Estimated by a model fitted to DFT

When As substituting for Si next to Zn replacing a Si atom in 4H-SiC [P63mc] is calculated with ML-HSE06, the neutral complex dissociation energy is 3.24 eV.
When interstitial Ni paired with an O_i interstitial in monoclinic HfO2 is calculated with estimated HSE06, the energy released by the reaction Ni_i(+1) + O_i(-2) → Ni_i–O_i(-1) is 0.97 eV.
We ran ML-estimated HSE06 on O substituting for Si adjacent to interstitial Cr in α-quartz SiO2 (remark: shallow levels aren't counted) and found that its energy of the +1/0 transition below the conduction band bottom is 4.75 eV.
When the Mg_Zr-O_Zr complex in monoclinic ZrO2 is calculated with ML-HSE06 (remark: shallow levels aren't counted), the (0/-1) level measured from the valence band maximum is 1.61 eV.
When a vacant N site next to a N vacancy in wurtzite GaN [P63mc] is calculated with ML-HSE06 (remark: shallow levels aren't counted), the energy of the +4/+2 transition above the valence band top is 0.1 eV.
When an interstitial vanadium atom complexed with a Ni atom occupying a B lattice site in c-BN is calculated with surrogate HSE06, the binding energy ((Ni<sub>B</sub>–vanadium<sub>i</sub>)′ from Ni<sub>B</sub>′ + vanadium<sub>i</sub><sup>×</sup>, energy released on pairing) is 3.35 eV.
We ran estimated r2SCAN on the Pt interstitial [+4] in Y2O3 [Ia-3] (bixbyite) and found that its long-range migration barrier is 1.99 eV.
When Al replacing a Ga atom next to substitutional O on the Sb sublattice in zinc-blende GaSb is calculated with surrogate HSE06 (remark: shallow levels aren't counted), the transition level above valence band (+1/-1) is 0.36 eV.
When a single Ti atom replacing Si directly beside one S atom in place of a host Si atom in diamond cubic Si is calculated with ML-HSE06, the binding energy (attraction positive) for S_Si(0) + Ti_Si(0) → S_Si–Ti_Si(0) is 0.96 eV.
When the nearest-neighbour pair of one Cu atom in place of a host Si atom and the As_Si substitutional defect in sinoite (Si2N2O) is calculated with ML-HSE06 (remark: shallow levels aren't counted), the (-2/-4) level measured from the valence band maximum is 5.61 eV.
We ran ML-estimated HSE06 on a complex of substitutional P on the O sublattice and Sr replacing an Al atom in corundum (Al2O3) and found that its charge-conserving binding energy for P_O(+3) + Sr_Al(-1) → P_O–Sr_Al(+2) is 3.16 eV.
When beryllium hopping via vacancies in CdTe [F-43m] (zinc-blende, on Cd's site, paired with a vacancy of Cd, charge -2) is calculated with ML-estimated r2SCAN, the migration barrier is 1.59 eV.
We ran ML-predicted HSE06 on iodine on the oxygen site next to lithium at a gallium site in beta-Ga2O3 [C2/m] and found that its reaction energy gain for I_O(+3) + Li_Ga(+1) → I_O–Li_Ga(+4) is 4.25 eV.
When Cd at a Sn site next to F replacing an O atom in tetragonal SnO is calculated with ML-estimated HSE06, the binding energy with the Fermi level at the conduction band's bottom is 0.69 eV.
We ran ML-estimated HSE06 on the nearest-neighbour pair of a single Nb atom replacing Ca and the Sn-on-Ca substitution in CaF2 [Fm-3m] and found that its binding energy (positive if they attract) (between neutral defects) is 0.68 eV.
When a complex of Ta substituting for W and F at an interstitial site at nearest-neighbour separation in 2H-WSe2 [P63/mmc] is calculated with estimated HSE06 (remark: shallow levels aren't counted), the energy of the -1/-2 transition above the valence band top is 0.37 eV.